Output of a DFT surrogate for materials that may not exist.

At the ML-r²SCAN+rVV10 level, orthorhombic Sr₄InSiAs₂ [Amm2] shows a predicted bandgap of 0.0 eV.

At the ML-r²SCAN and HSE06 level, orthorhombic CoF₄ (cobalt tetrafluoride) [Fdd2] shows a high-frequency dielectric constant ε_∞ of 3.0.